Surrogate-model predictions for possibly hypothetical materials (not first-principles results)

Crystal & Space group & Theory & Result \\
\hline
Y6AsP2S3 & C2/m & ML-r2SCAN+rVV10 & product of resistivity and electron mean free path along the most favourable axis 17.5 ×10⁻¹⁶ Ω m² \\
Cu2HgSiTe3S & Cm & ML-DFT-r2SCAN & frequency of the most intense IR-active phonon 428 cm^-1 \\
Pt2Bi13 & P-1 & ML-DFT-r2SCAN & max. plasma freq. 3.54 eV \\
V4InSb4Te11 & P-4m2 & ML-r2SCAN+rVV10 & R(550 nm) 46.9 % \\
Rb2CsHoF6 & P21/c & ML-DFT-r2SCAN & phonon free energy at 600 K -189 meV atom⁻¹ \\
CuMnCr2O6 & R3 & ML-r2SCAN+U and HSE06 & maximum shear piezoelectric response d_shear 4.9 pC/N \\
TlAlW2O8 & P-3m1 & ML-r2SCAN+rVV10 & E-modulus 80 GPa \\
GaAs0.875P0.125/Si0.8125Ge0.1875 on GaAs(001) & - & ML-HSE06 + SOC & estimated energy gap of GaAs0.875P0.125 1.37 eV \\